Rough figures, taken from calculations and perturbed at random

formula & space group & case & theory & remark & result \\
\hline
4H-silicon carbide & - & vacancy-mediated Sb diffusion on the Si sublattice, -2 charge state, unpaired electrons: 1 & approximate r²SCAN & - & migration barrier (at least along [1 2 0]) 2.86 eV \\
gallium antimonide & - & vacancy-mediated Zn diffusion on the Ga sublattice, -4 charge state & approximate r²SCAN & The guest and the vacancy have formal charges of one sign, so they may repel, and be kept together only by the definition & migration barrier (in all three dimensions) 1.9 eV \\
ZnO & P63mc & Ru migration by the interstitial mechanism, wurtzite, charge +2 & approximate r²SCAN & At the highest saddle the closed shell isn't the lowest electronic state; If the spin changes on the way, to 4 unpaired electrons, the barrier in r2SCAN in the smaller cell could be as low as 1.13 eV; If the spin changes on the way, to 2 unpaired electrons, the barrier in r2SCAN could be as low as 1.01 eV; If the spin changes on the way, to 2 unpaired electrons, the barrier in HSE06 could be as low as 1.35 eV & migration barrier (within the (0 0 1) plane) 1.74 eV \\
ZrO2 & P21/c & W migration by the interstitial mechanism, monoclinic, charge +2 & approximate r²SCAN & - & migration barrier (along [1 0 1]) 2.94 eV \\
Al2O3 & R-3c & N migration by the vacancy mechanism, corundum, on O's site, paired with a vacancy of O, charge +1 & approximate HSE06 & - & migration barrier (in all three dimensions) 2.65 eV \\
Si2N2O & Cmc21 & Cu migration by the interstitial mechanism, orthorhombic, charge +1 & approximate r²SCAN & - & migration barrier (along [0 0 1]) 0.71 eV \\
W & Im-3m & Ag migration by the vacancy mechanism, bcc, on W's site, paired with a vacancy of W & approximate r²SCAN & - & migration barrier (in all three dimensions) 2.5 eV \\
MgO & Fm-3m & Ge migration by the interstitial mechanism, rock-salt, charge 0 & approximate r²SCAN & - & migration barrier (within the (1 1 1) plane) 0.46 eV \\